Estimates from a network trained on simulations for known or invented materials (not first-principles results):

According to ML-r²SCAN, Y3In2GaCl9F5 (P-3) has a vibrational free energy (298 K) of -29 meV/atom.